ML-r2SCANh predicts that Ti15MnAg4PdSe36 (P3m1, #156) has a formation energy of -1.1 eV per atom.

ML-DFT-r2SCAN predicts that LiBaGaF6 (P312, #149) (at 300 kelvin) has an isotopically pure lattice thermal conductivity of 1.9 W/(m K).

ML-r2SCAN+rVV10 predicts that In(101) on GeO2(110) (rutile structure) (remark: this method failed a lab check) has a work of separation of 1.0 J/m².

ML-DFT-r2SCAN predicts that the Sc8Te5S5 (1 1 2) surface (P-4m2, #115) has a work function of 3.7 eV.

ML-DFT-r2SCAN predicts that amorphous S0.6Ge0.24Sb0.16 (remark: a learned potential made the glass) has a static dielectric constant of 12.

ML-RPBE predicts that the (10-12) surface of SrLa5Al3 (P63/mcm) has an adsorption energy of H by RPBE of -0.8 eV.

ML-r2SCAN with HSE06 band edges predicts that Zn on the Sr site in SrInAlS4 (P4/nbm, #125) (optimal growth conditions for forming the defect) (remark: further charges may be stable) has a formation energy with Fermi level in mid gap of 1.4 eV.

ML-r2SCAN with hybrid band edges gives La0.6B0.4O1.5/single-layer MoS2 (remark: a learned potential made the glass; this method failed a lab check) an electron barrier of 3.8 eV.

ML-DFT-HSE06 gives interstitial Be in BeS (P63mc, #186) (remark: further charges may be stable) a transition level above valence band (+1/0) of 3.3 eV.

ML-r2SCAN+rVV10 gives Cc Cu2GeSe3(010) on P42/mnm FeGa3(001) (remark: this method failed a lab check) a work of separation of 1.5 J/m².

ML-DFT-r2SCAN predicts that the (101) surface of Ta2FeRh (P4/mmm) has an adsorption energy of F by r2SCAN of -2.2 eV.

ML-HSE06+SOC gives the AlSb–AlAsP (P fraction 0.25) heterointerface on a (001) GaSb substrate (remark: this method failed a lab check) a hole barrier from the first layer into the second of 0.4 eV.